Machine-learning estimates, not calculations

{"compound": "YGe(001)/Mo₃Te₄(101̄1)", "method": "ML-estimated r²SCAN+rVV10", "work of separation per unit area [J/m^2]": 1.22}
{"compound": "AgMg(110)/Ta₂C(0001) interface", "method": "ML-estimated r²SCAN+rVV10", "remark": "this method has passed no lab check, and failed one on pairs that react", "interface separation energy [J/m^2]": 3.26}